Values estimated by a neural network for known or invented materials

When CsAgZrSe3 [P21/m] is calculated with ML-HSE06 hybrid DFT, the estimated VBM–CBM gap is 1.3 eV.
We ran ML-HSE06 hybrid DFT on K9SrSe5TcO24 [P1, #1] and found that its estimated VBM–CBM gap is 3.0 eV.
We ran ML-HSE06 hybrid DFT on SrWO4 [Cmc21] and found that its estimated VBM–CBM gap is 3.8 eV.
When MgCoPbBr6 [R3, #146] is calculated with ML-HSE06 hybrid DFT, the estimated VBM–CBM gap is 3.3 eV.
When RhPS [P2_13, #198] is calculated with ML-HSE06 hybrid DFT, the estimated VBM–CBM gap is 2.3 eV.
We ran ML-HSE06+D3 on ReH8As4O16 [P1, #1] and found that its estimated VBM–CBM gap is 2.9 eV.
We ran ML-HSE06 hybrid DFT on Rb4H2Br3Cl7 [Cm, #8] and found that its estimated VBM–CBM gap is 3.9 eV.
We ran ML-HSE06+D3 on SrBiS2F [P4/nmm] and found that its estimated VBM–CBM gap is 1.1 eV.
When Mg6N2Te3 [R-3c, #167] is calculated with ML-HSE06 hybrid DFT, the estimated VBM–CBM gap is 2.5 eV.
When Y2AuO4 [I4/mmm] is calculated with ML-HSE06 hybrid DFT, the estimated VBM–CBM gap is 0.0 eV.
We ran ML-HSE06 hybrid DFT on Ag4Si3Se8 [P4_132, #213] and found that its estimated VBM–CBM gap is 2.0 eV.
We ran ML-HSE06 hybrid DFT on Pt2NiK6C12N12 [C2/m, #12] and found that its estimated VBM–CBM gap is 3.6 eV.
When P2W2O11 [C2/m, #12] is calculated with ML-HSE06 hybrid DFT, the estimated VBM–CBM gap is 3.5 eV.
We ran ML-HSE06 hybrid DFT on S12H18Fe3N4O18 [P-1, #2] and found that its estimated VBM–CBM gap is 2.6 eV.
When SnScAgSeS2 [Cmcm, #63] is calculated with ML-HSE06 hybrid DFT, the estimated VBM–CBM gap is 1.4 eV.
We ran ML-HSE06 hybrid DFT on Tl3Ni2PaO6 [C2/m] and found that its estimated VBM–CBM gap is 1.5 eV.
When ZrS2O8 [C2/m, #12] is calculated with ML-HSE06 hybrid DFT, the estimated VBM–CBM gap is 5.3 eV.
When Y2NI3 [Pbcn, #60] is calculated with ML-DD-RSH-CAM with spin-orbit coupling, the estimated VBM–CBM gap is 3.9 eV.
When HfIn4Se2S6 [R3m, #160] is calculated with ML-HSE06 hybrid DFT, the estimated VBM–CBM gap is 1.6 eV.
When WBiTiYO8 [P-1, #2] is calculated with ML-HSE06 hybrid DFT, the estimated VBM–CBM gap is 3.9 eV.
When NbYSe4 [C2/c, #15] is calculated with ML-GW (G₀W₀@r2SCAN), the estimated VBM–CBM gap is 1.4 eV.
When NbTa3CaO11 [P6_322, #182] is calculated with ML-HSE06 hybrid DFT, the estimated VBM–CBM gap is 4.8 eV.
When Rb2Ti4Al3Ta2WO18 [P-3] is calculated with ML-HSE06 hybrid DFT, the estimated VBM–CBM gap is 0.8 eV.
We ran ML-HSE06 hybrid DFT on K2Zn3Si9Ge4As6 [P1] and found that its estimated VBM–CBM gap is 1.1 eV.
We ran ML-HSE06 hybrid DFT on Nb3TaRb2K2O12 [P6_3, #173] and found that its estimated VBM–CBM gap is 3.9 eV.
We ran ML-HSE06 hybrid DFT on Ta4Sr4Rb3CsS16 [P-1, #2] and found that its estimated VBM–CBM gap is 3.2 eV.
We ran ML-HSE06 hybrid DFT on CuHgCdLaTe4 [I-4] and found that its estimated VBM–CBM gap is 1.1 eV.
When LaDyS3 [P21/c] is calculated with ML-DD-r2SCANH with spin-orbit coupling (remark: 4f levels left out), the estimated VBM–CBM gap is 2.7 eV.
When Pd2Ba2SeS [R-3m, #166] is calculated with ML-HSE06 hybrid DFT, the estimated VBM–CBM gap is 0.5 eV.
When Rb3BrF2 [Fmmm, #69] is calculated with ML-HSE06 hybrid DFT, the estimated VBM–CBM gap is 5.9 eV.
We ran ML-HSE06 with spin-orbit coupling on In4EuNa2Ba3HI10 [I-4, #82] and found that its estimated VBM–CBM gap is 2.0 eV.
When Cd3AgBr8 [C2/m, #12] is calculated with ML-HSE06 hybrid DFT, the estimated VBM–CBM gap is 0.7 eV.